Estimates from a network trained on simulations for real and hypothetical materials (not simulated directly):

According to ML-r2SCAN with HSE06 band edges, Sn on a 6H-SiC(0001) substrate (remark: this method failed a lab check) has an electron barrier height of 1.0 eV.
According to ML-r2SCAN meta-GGA, Hf3MnC (Cmcm) has a heat of formation of -0.4 eV per atom.
According to ML-r2SCAN+rVV10, Sr2CeThAs4 (P2/m) has an electron effective mass of 19 m0.
At the ML-r2SCAN meta-GGA level, Ag6Au5Sn (Immm, No. 71) shows a compression modulus of 118 GPa.
At the ML-r2SCAN meta-GGA level, amorphous Al44Si33Mg18Ti5 oxide (remark: a learned potential made the glass) shows a predicted band gap including tail states of 3.4 eV.
At the ML-HSE06 hybrid DFT level, amorphous Si84Ta9Ti7 oxynitride with 6% N (remark: a learned potential made the glass) shows a predicted band gap including tail states of 4.1 eV.
At the ML-r2SCAN+rVV10 level, NaBr(100) (Fm-3m) on top of Ca4Sb2O(001) (I4/mmm) (remark: this method failed a lab check) shows an ideal work of separation of 0.5 J/m².
At the ML-r2SCAN with HSE06 band edges level, ZrPt3 on an AlGaAs2(001) substrate (remark: this method failed a lab check) shows an electron barrier height of 0.9 eV.
According to ML-r2SCAN meta-GGA, a (100) slab of Na3B5O9·H2O (Pca21, No. 29) (from the bulk band edges) has an ionisation energy of 6.7 eV.
At the ML-HSE06 hybrid DFT level, Cu2ZnGa3PS5 (P-4) shows a predicted VBM–CBM gap of 2.3 eV.
According to ML-r2SCAN+rVV10 with HSE06 band edges, a PtSn2(111) (Fm-3m) contact on Bi2In4S9(001) (P21/m) (remark: this method failed a lab check) has an electron barrier height of 0.7 eV.
According to ML-r2SCAN meta-GGA, Zn2ZrGaC (P4/mmm) has a compression modulus of 129 GPa.
At the ML-r2SCAN+rVV10 with HSE06 band edges level, a H interstitial defect in AgCd2InSe4 (I-42m, No. 121) (remark: further charges may be stable) shows a (+1/0) donor level above the valence band of 1.2 eV.
At the ML-r2SCAN meta-GGA level, a Ta3Re gate electrode on a-SiO2 (remark: a learned potential made the glass) shows a work per unit area to separate the interface without relaxation of 2.5 J/m².
At the ML model of a dielectric-dependent hybrid + SOC level, Sr0.5Pb0.5Zr0.5Sn0.5O3/NaNbO3 on PbSnO3(001) (remark: this method failed a lab check) shows a conduction band offset of the second layer with respect to the first layer of -1.8 eV.
According to ML-r2SCAN with HSE06 band edges, YS on Si(110) (remark: this method failed a lab check) has an electron barrier height of 0.7 eV.